Properties predicted by machine learning for known or invented materials

crystal, space group, case, functional, 100 × κC/(κP + κC)
monoclinic ZnIn2Se2S2, C2, for T = 300 K, ML-r2SCAN, 0.7
orthorhombic Rb3NbTeS3, Pmc21, for T = 300 K, ML-r²SCAN+rVV10, 35.3
tetragonal CaSnSb2, I-42d, for T = 300 K, ML-r²SCAN+rVV10, 19.7
Ra4TlInSb2O12, P-1, at 300 K, ML-r2SCAN, 24.7
trigonal LiTlS2, P-3m1, for T = 300 K, ML-r²SCAN+rVV10, 16.1
monoclinic HfGe2SeS7, P21/m, for T = 300 K, ML-r²SCAN+rVV10, 6.8
monoclinic Ca2Bi2O2Se3, C2/m, for T = 300 K, ML-r2SCAN, 11.6
GaIn4Sb5, Imm2, at 300 K, ML-r²SCAN+rVV10, 1.0